Machine-learning estimates, not calculations

formula; space group; case; method; remark; result
3C-SiC; F-43m; Fe in place of one C atom next to substitutional Sb on the C sublattice; ML-estimated HSE06; shallow levels aren't counted; location of ε(+2/+1) above the valence band edge 0.95 eV
polar orthorhombic HfO2; -; nearest-neighbor pair of substitutional Ti on the Hf sublattice and an As atom occupying a Hf site; estimated HSE06; -; binding energy (attraction positive) for As_Hf(-3) + Ti_Hf(-2) → As_Hf–Ti_Hf(-5) -0.39 eV
wurtzite GaN; -; nearest-neighbour configuration of the Fe_i defect and Li substituting for Ga; ML-HSE06; -; pair binding energy at total charge +2 3.14 eV
α-quartz SiO2; -; extra K atom between lattice sites adjacent to one I atom in place of a host O atom; estimated HSE06; shallow levels aren't counted; transition level above valence band (+2/0) 4.72 eV
β-Ga2O3; -; complex of S occupying one O site and a single Re atom replacing Ga at nearest-neighbour separation; surrogate HSE06; shallow levels aren't counted; E(+4/+3) − E_VBM 1.03 eV
cubic Y2O3; Ia-3; In on Y's site next to Si on Y's site; ML-predicted HSE06; -; charge-conserving binding energy for In_Y(0) + Si_Y(+1) → In_Y–Si_Y(+1) 0.37 eV
2H-WSe2; -; W vacancy paired with an extra, interstitial Na atom; surrogate HSE06; shallow levels aren't counted; transition level for -1/-2 relative to the VBM 0.92 eV
baddeleyite (ZrO2); -; chlorine interstitial beside substitutional tantalum on the zirconium sublattice; ML-predicted HSE06; -; reaction energy gain for Ta_Zr(+1) + Cl_i(+1) → Ta_Zr–Cl_i(+2) -0.13 eV